Q: What does ML-DD-RSH-CAM give for V_N in Be3Cr2N8Zn3 in P-43m, No. 215 (remark: further charges may be stable)?
A: The (+/0) defect level above the top of the valence band is 1.40 eV.

Task: estimate the ML-DD-RSH-CAM result for F_S in hafnium trisulfide (HfS3) in Cmcm, No. 63 (remark: further charges may be stable).
Answer: (+/0) defect level above the top of the valence band 1.87 eV

Task: estimate the ML-HSE06 result for W on Ta's site in Cu6TaNbSe8 in F-43m (remark: further charges may be stable).
Answer: (+/0) defect level above the top of the valence band 1.39 eV

Task: estimate the ML-r2SCAN with HSE06 band edges result for Bi_Cu in Bi4Cd3Cu6S12 in R3, No. 146 (remark: further charges may be stable).
Answer: (+/0) defect level above the top of the valence band 0.98 eV

Task: estimate the ML-HSE06 result for O_i in calcium tellurate (CaTeO4) in I41/a, No. 88 (remark: further charges may be stable).
Answer: (+/0) defect level above the top of the valence band 1.75 eV

Q: What does ML-HSE06 give for Hg on Ba's site in BaHg2O2F2 in P21/c (remark: further charges may be stable)?
A: The (+/0) defect level above the top of the valence band is 0.40 eV.

Task: estimate the ML-r2SCAN with HSE06 band edges result for Cl on O's site in Sr2Bi2O7 in Imma (remark: further charges may be stable).
Answer: (+/0) defect level above the top of the valence band 1.64 eV

Task: estimate the ML-HSE06 result for Sb_Sn in O4SnTi in Cm, No. 8 (remark: further charges may be stable).
Answer: (+/0) defect level above the top of the valence band 3.13 eV

Task: estimate the ML-HSE06 result for H_i in Mn3Ni2O8 in C2/m, No. 12 (remark: further charges may be stable).
Answer: (+/0) defect level above the top of the valence band 2.26 eV

Task: estimate the ML-r2SCAN with HSE06 band edges result for Mo_Nd in BrMoNdO4 in P-1, No. 2 (remark: further charges may be stable; 4f levels left out).
Answer: (+/0) defect level above the top of the valence band 1.32 eV

Q: What does ML-r2SCAN+rVV10 with HSE06 band edges give for Al_Ba in Al2Ba4Se5Te2 in P4/mbm, No. 127 (remark: further charges may be stable)?
A: The (+/0) defect level above the top of the valence band is 1.37 eV.

Q: What does ML-r2SCAN with HSE06 band edges give for Re vacancy in CaReO4Cl in P-62c (remark: further charges may be stable)?
A: The (+/0) defect level above the top of the valence band is 2.23 eV.